Properties predicted by machine learning for materials that may not exist

According to ML-DFT-r2SCAN, Co–Ta–La–Si metallic glass (64 at.% Co, 16 at.% Ta, 9 at.% La and 11 at.% Si) (remark: a learned potential made the glass; the modulus is about 15% above a fully relaxed glass's) has a Young's modulus of elasticity of 123 GPa.
At the ML-r2SCAN+rVV10 level, a-NbTaTiSiOx (Nb:Ta:Ti:Si = 64:15:12:9) (remark: a learned potential made the glass) shows a Young's modulus of elasticity of 73 GPa.
According to ML-r2SCAN+rVV10, amorphous Ta76Al12Ba12 oxide (remark: a learned potential made the glass) has a Young's modulus of elasticity of 84 GPa.
At the ML-r2SCAN+rVV10 level, a-La-Lu-O-N (cation ratio La:Lu = 87:13, N/(N+O) = 0.39) (remark: a learned potential made the glass) shows a Young's modulus of elasticity of 70 GPa.
At the ML-DFT-r2SCAN level, amorphous W51Pd42B7 (remark: a learned potential made the glass; the modulus is about 15% above a fully relaxed glass's) shows a Young's modulus of elasticity of 155 GPa.
At the ML-DFT-r2SCAN level, a-Fe–Sr–Co–Te (68 at.% Fe, 13 at.% Sr, 7 at.% Co and 12 at.% Te) (remark: a learned potential made the glass; the modulus is about 15% above a fully relaxed glass's) shows a Young's modulus of elasticity of 68 GPa.
At the ML-r2SCAN+rVV10 level, a-ZnMgHfInOx (Zn:Mg:Hf:In = 44:32:18:6) (remark: a learned potential made the glass) shows a Young's modulus of elasticity of 113 GPa.
According to ML-DFT-r2SCAN, amorphous Y73B16Ti11 (remark: a learned potential made the glass; the modulus is about 15% above a fully relaxed glass's) has a Young's modulus of elasticity of 43.5 GPa.
At the ML-r2SCAN+rVV10 level, a-InSiAlZnOx (In:Si:Al:Zn = 68:12:11:9) (remark: a learned potential made the glass) shows a Young's modulus of elasticity of 104 GPa.
At the ML-r2SCAN+rVV10 level, a-Ti–Sb–Te (7 at.% Ti, 30 at.% Sb and 63 at.% Te) (remark: a learned potential made the glass) shows a Young's modulus of elasticity of 21.9 GPa.
At the ML-r2SCAN+rVV10 level, a-Ge–Te–S (28 at.% Ge, 46 at.% Te and 26 at.% S) (remark: a learned potential made the glass) shows a Young's modulus of elasticity of 19.5 GPa.
At the ML-r2SCAN+rVV10 level, amorphous strontium titanium oxide (Ti/(Sr+Ti) = 0.22) (remark: a learned potential made the glass) shows a Young's modulus of elasticity of 58 GPa.